Compound	Symmetry	Theory	Remark	Top optical phonon [cm⁻¹]
Rb₃Mg₇OF₁₅	P2₁/c	ML-r2SCAN	without LO-TO splitting	619
ordered Sr₀.₅Ca₀.₅Ga₂O₄	Imm2	ML-r2SCAN	without LO-TO splitting	798
Ag8GeTe6	P1	ML-r2SCAN+rVV10	without LO-TO splitting	214
Cd₃Co₂Sb₃	C2/m	ML-r2SCAN+rVV10	without LO-TO splitting	245
Hf₃B₄Pb₂O₁₆	I4₁/a	ML-r2SCAN	without LO-TO splitting	1094
Ra₂OsO₅(OH)	Cm	ML-r2SCAN	without LO-TO splitting	3005
Sr₁₆Ta₂Nb₃Ga₅O₃₆	R3	ML-r2SCAN	without LO-TO splitting	828
Sr4Ca6Mo3Se2O15F20	C2/c	ML-r2SCAN	without LO-TO splitting	967